Bi2 Ce1 Li3 S6 (C2/m)
functional: ML-r2SCAN and r2SCAN+rVV10
electronic permittivity: 6.75

BaZn2Si3As6 (Fdd2)
functional: ML-r2SCAN
electronic permittivity by r2SCAN: 11.3

GaVO3 (Cmcm)
functional: ML-r2SCAN+U and HSE06
electronic permittivity: 4.44

Cd2 Mg1 Se2 Te1 (I-4m2)
functional: ML-r2SCAN
electronic permittivity: 5.87

Cs5 P3 Sn1 (P2_1/c)
functional: ML-r2SCAN
electronic permittivity by r2SCAN: 5.93

Mg1 Na2 Te2 (P3m1)
functional: ML-r2SCAN
electronic permittivity by r2SCAN: 4.74

Ge1 P6 Si2 Sr3 (P4_12_12)
functional: ML-HSE06
electronic permittivity: 8.2

FeIn2GaO6 (R3)
functional: ML-HSE06
electronic permittivity: 4.49

Ca3 Ge4 Mg3 O18 Sn2 (C2/m)
functional: ML-r2SCAN
electronic permittivity: 3.20

Ba15 Ge1 S14 Se3 (P6_3/mmc)
functional: ML-HSE06
electronic permittivity: 4.51

As1 Ca4 Cu1 S3 (P6_3/mmc)
functional: ML-HSE06
electronic permittivity: 6.02

Ag1 K1 Te1 (Pmma)
functional: ML-r2SCAN
electronic permittivity by r2SCAN: 5.64

Ac2NiTiO6 (P21/c)
functional: ML-HSE06
electronic permittivity: 4.80

silver aluminum ditelluride (Ibam)
functional: ML-r2SCAN
electronic permittivity by r2SCAN: 7.79

Be1 Hg1 Te2 (Pna2_1)
functional: ML-r2SCAN
electronic permittivity by r2SCAN: 9.1

Ac2 O7 Sn2 (Fd-3m)
functional: ML-r2SCANh
electronic permittivity: 3.99

Ag1 Bi1 Ca1 Se3 (P2_1/m)
functional: ML-HSE06
electronic permittivity: 9.1

Cu2 Mg10 S24 Zn13 (Pm)
functional: ML-r2SCAN
electronic permittivity by r2SCAN: 4.89

Ca24 Cd1 Mg7 O32 (Fmmm)
functional: ML-HSE06, on the structure from r2SCAN
electronic permittivity in HSE06: 3.29

Mg1 Se2 Te2 V1 Zn2 (C2)
functional: ML-r2SCAN
electronic permittivity by r2SCAN: 6.78

As4 Gd1 H4 N1 O12 (C2/c)
functional: ML-r2SCAN and HSE06
electronic permittivity: 2.89

Cd1 O13 Sc2 Sn3 U1 (P-1)
functional: ML-HSE06
electronic permittivity: 4.22

LuNbO4 (P2/c)
functional: ML-r2SCAN
electronic permittivity: 4.73

lutetium disilicate (P4/nmm)
functional: ML-HSE06
electronic permittivity: 3.09